Learned estimates of DFT results for real and hypothetical materials

ML-r²SCAN+rVV10 predicts that the KMgH<sub>3</sub>(110) [Pm-3m]/SrBi<sub>2</sub>Ta<sub>2</sub>O<sub>9</sub>(110) [Cmc2<sub>1</sub>] interface (remark: this method failed a lab check) has a work of separation of 1.45 J/m².
ML-r²SCAN+rVV10 predicts that Fm-3m SrO(100) on P63/m Ca5P3O12F(11-20) (remark: this method failed a lab check) has a work of separation of 0.78 J/m².
ML-r²SCAN+rVV10 gives the ZnF<sub>2</sub>(110) [P4<sub>2</sub>/mnm]/MgF<sub>2</sub>(110) [P4<sub>2</sub>/mnm] interface (remark: this method failed a lab check) a work of separation of 1.19 J/m².
ML-r²SCAN+rVV10 predicts that the Hf<sub>2</sub>Si(001) [I4/mcm]/CuI(10-10) [P6<sub>3</sub>mc] interface (remark: this method failed a lab check) has a work of separation of 1.90 J/m².
ML-r²SCAN+rVV10 predicts that the GeTe(11-20) [R3m]/HfS<sub>2</sub>(0001) [P-3m1] interface (remark: this method failed a lab check) has a work of separation of 0.26 J/m².
ML-r²SCAN+rVV10 predicts that the Ta<sub>2</sub>AlC(0001) [P6<sub>3</sub>/mmc]/HfO<sub>2</sub>(001) [Pbca] interface (remark: this method failed a lab check) has a work of separation of 2.84 J/m².
ML-r²SCAN+rVV10 gives the SrCN<sub>2</sub>(01-12) [R-3m]/CuInS<sub>2</sub>(101) [I-42d] interface (remark: this method failed a lab check) a work of separation of 0.73 J/m².
ML-r²SCAN+rVV10 gives the BaZnO<sub>2</sub>(01-12) [P3<sub>1</sub>21]/Rb<sub>2</sub>PbCl<sub>6</sub>(110) [Fm-3m] interface (remark: this method failed a lab check) a work of separation of 0.78 J/m².
ML-r²SCAN+rVV10 predicts that the AlGaN<sub>2</sub>(010) [Pmc2<sub>1</sub>] [wurtzite (10-10)]/Bi<sub>2</sub>Te<sub>2</sub>S(0001) [R-3m] interface (remark: this method failed a lab check) has a work of separation of 0.41 J/m².
ML-r²SCAN+rVV10 predicts that the GaF<sub>3</sub>(01-12) [R-3c]/TlI(010) [Cmcm] interface (remark: this method failed a lab check) has a work of separation of 0.25 J/m².
ML-r²SCAN+rVV10 predicts that I-4 Cu2ZnSnS4(100) on P-421c Pd4S(001) (remark: this method failed a lab check) has a work of separation of 2.35 J/m².
ML-r²SCAN+rVV10 predicts that the BaNbO<sub>3</sub>(100) [Pm-3m]/AlGaN<sub>2</sub>(010) [Pmc2<sub>1</sub>] [wurtzite (10-10)] interface (remark: this method failed a lab check) has a work of separation of 1.91 J/m².
ML-r²SCAN+rVV10 gives the RbNdS<sub>2</sub>(10-14) [R-3m]/VN(100) [Fm-3m] interface (remark: this method failed a lab check) a work of separation of 0.76 J/m².
ML-r²SCAN+rVV10 gives the NbRh<sub>3</sub>(100) [Pm-3m]/4H SiC(11-20) interface (remark: this method failed a lab check) a work of separation of 4.48 J/m².
ML-r²SCAN+rVV10 predicts that the Nd<sub>2</sub>O<sub>2</sub>S(01-11) [P-3m1]/NaYS<sub>2</sub>(0001) [R-3m] interface (remark: this method failed a lab check) has a work of separation of 0.50 J/m².
ML-r²SCAN+rVV10 gives the Ti<sub>2</sub>AlN(0001) [P6<sub>3</sub>/mmc]/TiCoSb(110) [F-43m] interface (remark: this method failed a lab check) a work of separation of 4.06 J/m².
ML-r²SCAN+rVV10 predicts that the Co<sub>2</sub>FeGa(111) [Fm-3m]/As<sub>2</sub>Te<sub>3</sub>(100) [C2/m] interface (remark: this method failed a lab check) has a work of separation of 2.70 J/m².
ML-r²SCAN+rVV10 predicts that the Ta<sub>2</sub>Ni(110) [I4/mcm]/ErNiSb(100) [F-43m] interface (remark: this method failed a lab check) has a work of separation of 3.47 J/m².
ML-r²SCAN+rVV10 predicts that the As<sub>2</sub>Se<sub>3</sub>(010) [P2<sub>1</sub>/c]/BaSrTi<sub>2</sub>O<sub>6</sub>(100) [I4mm] [perovskite (110)] interface (remark: this method failed a lab check) has a work of separation of 0.42 J/m².
ML-r²SCAN+rVV10 predicts that the InAs(110) [F-43m]/HfSe<sub>3</sub>(001) [P2<sub>1</sub>/m] interface (remark: this method failed a lab check) has a work of separation of 0.23 J/m².
ML-r²SCAN+rVV10 predicts that the SrTiO<sub>3</sub>(110) [Pm-3m]/Pd<sub>2</sub>Si(11-21) [P-62m] interface (remark: this method failed a lab check) has a work of separation of 1.34 J/m².
ML-r²SCAN+rVV10 predicts that the Lu(10-10) [P6<sub>3</sub>/mmc]/YPO<sub>4</sub>(100) [I4<sub>1</sub>/amd] interface (remark: this method failed a lab check) has a work of separation of 1.38 J/m².
ML-r²SCAN+rVV10 gives the Si<sub>3</sub>Ge(112) [P-4m2] [diamond structure (110)]/WSe<sub>2</sub>(0001) [P6<sub>3</sub>/mmc] interface (remark: this method failed a lab check) a work of separation of 0.31 J/m².
ML-r²SCAN+rVV10 gives the AlTaO<sub>4</sub>(010) [Pbcn]/Sr<sub>3</sub>Sn<sub>2</sub>O<sub>7</sub>(100) [Cmcm] interface (remark: this method failed a lab check) a work of separation of 1.91 J/m².
ML-r²SCAN+rVV10 predicts that I4/mcm Ta2B(211) on Fm-3m Th(111) (remark: this method failed a lab check) has a work of separation of 3.43 J/m².
ML-r²SCAN+rVV10 predicts that the PtTe(0001) [R-3m]/ScF<sub>3</sub>(110) [Pm-3m] interface (remark: this method failed a lab check) has a work of separation of 0.19 J/m².
ML-r²SCAN+rVV10 predicts that the Ir<sub>2</sub>Si(100) [Pnma]/MoO<sub>3</sub>(100) [Pnma] interface (remark: this method failed a lab check) has a work of separation of 1.32 J/m².
ML-r²SCAN+rVV10 gives the HoS(100) [Fm-3m]/ZnS(0001)A [P6<sub>3</sub>mc] [4H polytype] interface (remark: this method failed a lab check) a work of separation of 1.26 J/m².
ML-r²SCAN+rVV10 gives the LaCuOS(001) [P4/nmm]/SrRuO<sub>3</sub>(010) [Pnma] interface (remark: this method failed a lab check) a work of separation of 2.30 J/m².
ML-r²SCAN+rVV10 predicts that the AlSb(100) [F-43m]/SrZn<sub>2</sub>As<sub>2</sub>(0001) [P-3m1] interface (remark: this method failed a lab check) has a work of separation of 0.94 J/m².
ML-r²SCAN+rVV10 predicts that Pm-3m TiIr3(110) on P42/mnm MgF2(100) (remark: this method failed a lab check) has a work of separation of 0.81 J/m².
ML-r²SCAN+rVV10 gives Fm-3m LiCl(100) on P42/nmc ZrO2(100) (remark: this method failed a lab check) a work of separation of 0.79 J/m².